# Neural-network predictions for materials that may not exist

ML-r2SCAN+rVV10 run on amorphous Cr–H (75 at.% Cr and 25 at.% H, density 2.789 g/cm³) (remark: a learned potential made the glass) finished: formation energy = 0.45 eV/atom
ML-r²SCAN run on melilite-type ZnCa₂Ge₂O₇, neutral missing O atom, O-rich finished: formation energy = 3.22 eV
ML-r²SCAN run on W with Sc in solid solution (750 K) finished: free energy of segregation to grain boundaries = -0.70 eV
an ML model of a dielectric-dependent hybrid with spin–orbit coupling run on Y0.5Bi0.5ScO3/SrHfO3 on SrSn0.5Ti0.5O3(001) (remark: this method failed a lab check) finished: electron barrier from the first layer into the second = 0.83 eV